According to ML-r2SCAN, Y3Bi3RuRh (space group Amm2) has a R at λ = 450 nm of 46 %.
According to ML-r2SCAN, La6Pt2Sn (space group Immm) has a R at λ = 450 nm of 46 %.
At the ML-r2SCAN level, Hf2Ti2Mg3 (space group P6/mmm) shows a R at λ = 450 nm of 60 %.
At the ML-r²SCAN+rVV10 level, AuSn4Se8 (space group R-3m) shows a R at λ = 450 nm of 34 %.
According to ML-r2SCAN, Sr3Au8In3 (space group Immm) has a R at λ = 450 nm of 62 %.
At the ML-r2SCAN level, ZnY5Al4 (space group I4) shows a R at λ = 450 nm of 58 %.
At the ML-r2SCAN level, Lu12In3SnS2N6 (space group P-6m2) shows a R at λ = 450 nm of 41 %.
At the ML-r2SCAN level, NiHfCoTi (space group F-43m) shows a R at λ = 450 nm of 44 %.
At the ML-r2SCAN level, Ag4PtZn5 (space group P4/mmm) shows a R at λ = 450 nm of 54 %.
At the ML-r2SCAN level, ScCo2Al (space group Fm-3m) shows a R at λ = 450 nm of 44 %.
At the ML-r2SCAN level, Ba3Mn3In2Fe4Si6 (space group R-3m) shows a R at λ = 450 nm of 44 %.
At the ML-r2SCAN level, Ta2Fe3As2P (space group R-3m) shows a R at λ = 450 nm of 48 %.